Estimated by a model fitted to DFT

ML-predicted r2SCAN+rVV10 predicts that a cubic SiGe(110)/monoclinic MgV₂O₆(001) stack has a separation work of 0.87 J m⁻².
ML-predicted r2SCAN+rVV10 predicts that a tetragonal ZrSiSe(001)/bcc W(100) stack has a separation work of 2.16 J m⁻².
ML-predicted r2SCAN+rVV10 gives a tetragonal Ta₂Si(211)/tetragonal Ta₂Ni(211) stack a separation work of 5.09 J m⁻².
ML-predicted r2SCAN+rVV10 predicts that a half-Heusler LiZnP(110)/orthorhombic PtO₂(100) stack has a separation work of 2.34 J m⁻².
ML-predicted r2SCAN+rVV10 gives the Ir(001)–CaMoO₄(112) (scheelite structure) interface (remark: this method failed a lab check: a work of adhesion's change between two substrates) an ideal work of separation (W_sep) of 1.09 J m⁻².
ML-predicted r2SCAN+rVV10 gives a cubic V₃Sb(100)/orthorhombic Pd₃B(110) stack a separation work of 4.09 J m⁻².
ML-predicted r2SCAN+rVV10 gives Pnma LaAsTe(001) on I41/amd TaBO4(110) a separation work of 1.09 J m⁻².
ML-predicted r2SCAN+rVV10 predicts that a β-Ta₂N(0001)/cubic LaPt₂(111) stack has a separation work of 3.81 J m⁻².
ML-predicted r2SCAN+rVV10 predicts that the Ce(001)–LaGaO₃(120) (orthorhombic perovskite structure) interface (remark: this method failed a lab check: a work of adhesion's change between two substrates) has an ideal work of separation (W_sep) of 2.24 J m⁻².
ML-predicted r2SCAN+rVV10 predicts that an orthorhombic HfSi₂(010)/fcc Ag(111) stack has a separation work of 2.34 J m⁻².
ML-predicted r2SCAN+rVV10 predicts that an orthorhombic YSi(111)/olivine-type BeAl₂O₄(100) stack (remark: this method failed a lab check: work of separation) has a separation work of 1.74 J m⁻².
ML-predicted r2SCAN+rVV10 predicts that a L12 HfIr₃(100)/hexagonal Ru(10-10) stack has a separation work of 5.97 J m⁻².
ML-predicted r2SCAN+rVV10 gives P-6m2 WC(10-10) on Fm-3m ZrO2(110) (remark: this method failed a lab check: work of separation) a separation work of 1.5 J m⁻².
ML-predicted r2SCAN+rVV10 predicts that a trigonal La₂O₂S(01-11)/tetragonal ZnGa₂Se₄(001) stack has a separation work of 1.02 J m⁻².
ML-predicted r2SCAN+rVV10 gives P-3m1 BaMg2Sb2(0001) on F-43m LiAlGe(110) a separation work of 0.89 J m⁻².
ML-predicted r2SCAN+rVV10 gives an orthorhombic Y₃Ge₅(001)/tetragonal GeO₂(100) stack (remark: this method failed a lab check: work of separation) a separation work of 0.92 J m⁻².
ML-predicted r2SCAN+rVV10 predicts that an orthorhombic FeAl₆(100)/orthorhombic CaCl₂(010) stack (remark: this method failed a lab check: work of separation) has a separation work of 0.46 J m⁻².
ML-predicted r2SCAN+rVV10 gives a bcc Nb(110)/cubic ScPt(111) stack a separation work of 3.42 J m⁻².
ML-predicted r2SCAN+rVV10 gives a cubic MgSe(100)/orthorhombic BiInO₃(100) stack a separation work of 0.91 J m⁻².
ML-predicted r2SCAN+rVV10 predicts that Pnnm CuSe2(001) on Fm-3m ZrO2(111) (remark: this method failed a lab check: work of separation) has a separation work of 0.52 J m⁻².
ML-predicted r2SCAN+rVV10 gives a tetragonal Ta₃B₂(100)/cubic YSe(100) stack a separation work of 1.95 J m⁻².
ML-predicted r2SCAN+rVV10 gives a tetragonal TiSb₂(112)/hexagonal Ru(10-11) stack a separation work of 3.68 J m⁻².
ML-predicted r2SCAN+rVV10 predicts that the K(110)–PtCoO₂(11−20) (delafossite structure) interface (remark: this method has passed no lab check, and failed one on pairs that react) has an ideal work of separation (W_sep) of 1.28 J m⁻².
ML-predicted r2SCAN+rVV10 predicts that an orthorhombic ZnSb(010)/tetragonal CuGaS₂(103) stack has a separation work of 0.9 J m⁻².
ML-predicted r2SCAN+rVV10 gives P63/mmc Tm(0001) on Fddd TiGe2(010) a separation work of 2.91 J m⁻².
ML-predicted r2SCAN+rVV10 predicts that I4/mmm In(101) on Fddd RuGa2(111) (remark: this method failed a lab check: work of separation) has a separation work of 1.57 J m⁻².
ML-predicted r2SCAN+rVV10 gives a fcc Pb(100)/orthorhombic W₂C(111) stack a separation work of 2.32 J m⁻².
ML-predicted r2SCAN+rVV10 predicts that a hexagonal SrIn₂P₂(0001)/hexagonal CaIn₂P₂(0001) stack has a separation work of 2.79 J m⁻².
ML-predicted r2SCAN+rVV10 predicts that a tetragonal CuBSe₂(110)/zinc-blende AlSb(110) stack has a separation work of 0.44 J m⁻².
ML-predicted r2SCAN+rVV10 gives a C49 ZrSi₂(001)/TaN(11-20) (P-62m) stack a separation work of 2.5 J m⁻².
ML-predicted r2SCAN+rVV10 predicts that the CuAu(101)–Ta-ended Ta₂N(10−11) (ε-Fe2N structure) interface (remark: this method has passed no lab check, and failed one on pairs that react) has an ideal work of separation (W_sep) of 3.82 J m⁻².
ML-predicted r2SCAN+rVV10 gives the Pb(001)–NaTaO₃(001) (orthorhombic perovskite structure) interface (remark: this method failed a lab check: a work of adhesion's change between two substrates) an ideal work of separation (W_sep) of 0.37 J m⁻².